Approximate values: calculated results with some random noise added.

Going by approximate DFT (r2SCAN), the metastable (2-/-) charge transition level above the VBM for nitrogen incorporated on the oxygen sublattice next to nitrogen incorporated on the oxygen sublattice in C-type Y2O3 should be 1.98 eV.
For strontium incorporated on the hafnium sublattice next to tungsten incorporated on the hafnium sublattice in monoclinic HfZrO4 (hafnium zirconium oxide) (No. 7, compositionally ordered alloy) (remark: some electrons of Sr_Hf–W_Hf(-5) may be the host's own; Sr_Hf–W_Hf(-5) may not be converged), we find the approximate DFT (r2SCAN) metastable (5-/4-) charge transition level above the VBM to be about 3.96 eV.
The approximate DFT (r2SCAN) number for the metastable (2-/-) charge transition level above the VBM of antisite silicon on the carbon sublattice next to the oxygen interstitial in 4H-SiC is 2.10 eV.
Turning to magnesium incorporated on the scandium sublattice next to silicon incorporated on the scandium sublattice in C-type Sc2O3, the approximate hybrid DFT (HSE06) metastable (2-/-) charge transition level above the VBM amounts to about 4.87 eV.
For fluorine incorporated on the oxygen sublattice next to fluorine incorporated on the oxygen sublattice in α-Al2O3, the metastable (+/2+) charge transition level above the VBM at the approximate hybrid DFT (HSE06) level of theory is 6.95 eV.
Based on approximate DFT (r2SCAN), the metastable (4+/5+) charge transition level above the VBM for aluminum incorporated on the gallium sublattice next to sulfur incorporated on the oxygen sublattice in β-Ga2O3 (No. 12) (remark: the host may rearrange around Al_Ga–S_O(+4)) is estimated at -0.4 eV.
System: fluorine incorporated on the oxygen sublattice next to an oxygen vacancy in theta-Al2O3; functional: approximate DFT (r2SCAN); metastable (2+/3+) charge transition level above the VBM: about 2.43 eV.
Checked the approximate PBE0 metastable (2-/-) charge transition level above the VBM for calcium incorporated on the gallium sublattice next to a gallium vacancy in monoclinic Ga2O3 (remark: Ca_Ga–v_Ga can rearrange into a lower defect) and got about 2.82 eV.
Our approximate hybrid DFT (HSE06) estimate of the metastable (3-/2-) charge transition level above the VBM for strontium incorporated on the hafnium sublattice next to yttrium incorporated on the hafnium sublattice in monoclinic HfO2 is about 0.83 eV.
At the approximate DFT (r2SCAN) level, the metastable (2+/3+) charge transition level above the VBM for carbon incorporated on the oxygen sublattice next to sulfur incorporated on the oxygen sublattice in β-Ga2O3 is about 0.70 eV.
